# Properties predicted by machine learning

Crystal, Theory, Valence offset (film less substrate) [eV]
film of Bi2SiO5 (100) on Si2CN4 (100), ML-r²SCAN+rVV10 with HSE06 band edges, -0.70
film of La2GeI2 (0001) on Ga4SnS8 (20-1) [C2/m], ML-r²SCAN+rVV10 with HSE06 band edges, 1.82
film of Lu2WO6 (100) on MnO2 (110), ML-r²SCAN+rVV10 with HSE06 band edges, -0.33
film of InF3 (01-12) on ZnPtF6 (01-12), ML-r²SCAN+rVV10 with HSE06 band edges, -1.91
film of perovskite CaSnO3 (100) on SiO2 (100) [P41212], ML-r²SCAN+rVV10 with HSE06 band edges, 0.86
film of SiSe2 (110) on cubic CdS (110), ML-r²SCAN+rVV10 with HSE06 band edges, 0.05
film of PbZrO3 (100) on Sb2Te2Se (0001), ML-r²SCAN+rVV10 with HSE06 band edges, -0.91
film of KBiS2 (10-14) on MgSc2S4 (110), ML-r²SCAN+rVV10 with HSE06 band edges, 0.68
"film of MgS (100) on Si (100), lattice match 2", ML-r²SCAN+rVV10 with HSE06 band edges, -2.21
film of SrZnO2 (101) on SrCuAs (10-10), ML-r²SCAN+rVV10 with HSE06 band edges, -3.13
film of InGaAs2 (100) [zincblende (110)] on RbLaSe2 (10-14), ML-r²SCAN+rVV10 with HSE06 band edges, 1.15
film of ZnSnP2 (100) on BaHfN2 (001), ML-r²SCAN+rVV10 with HSE06 band edges, 0.23